Estimates, from a fitted model

# ML-estimated c-axis length [Angstrom]
HfAsSe (P4/nmm) 8.10
TaSc₂ (P6₃/mmc) 8.00
NaSrFeP₂O₁₁ (P6₁22) 14.09
Ca₉Nd₂Ti₁₂O₃₆ (R-3c) 11.82
AsPt₅S (P4/mmm) 7.58
Ag2ZnSn0.6Ge0.4Se4 (I-4) 11.75
SmHN (P4/nmm) 6.28
AgSe (P6₃/mmc) 12.62
KLa (I4₁/acd) 15.00
NaGdH₈Cl₄O₂₀ (P-4n2) 8.42
EuFe₁.₉₇Pt₀.₀₃Si₂ (I4/mmm) 11.90
AgSb(PS₃)₂ (R-3) 22.69
Cs₆Na₂MnH₂₄Te₆O₃₆ (R-3m) 13.65
PdAlBr₄ (P-42c) 8.53
BaSbCoScO₆ (R3) 15.27
PbCuF₆ (R-3) 12.45
Ir₂P₆O₁₉ (P6₃/mcm) 9.10
Sr₃TlN₃ (P4/mmm) 7.93
Ru₀.₇Re₀.₃ (P6₃/mmc) 6.99
Pr2HoClO4 (P4/mmm) 10.21
Ca2Ga2GeH2O8 (I-4) 8.58
Ir₀.₂Co₀.₈O₂ (P4₂/mnm) 5.44
EuRh3 (I-4m2) 9.84
BaCa2V2O8 (I41/acd) 19.07
Zn₀.₉Cd₀.₁Cu₂GeSe₄ (I-42m) 11.31
BaAsSe₂F (P4/nmm) 11.43
VOsSb (P-62m) 6.14
Ni₀.₉₂Co₀.₀₈Pd₃ (P4/mmm) 6.66
La₂ZnO₄ (I4/mmm) 15.58
LiAl₀.₀₉₅Ga₀.₀₀₅Co₀.₅Ni₀.₄O₂ (R-3m) 20.12
Ce₂CdSi₂ (P4/mbm) 4.898
FeSiV3O11 (R-3c) 9.05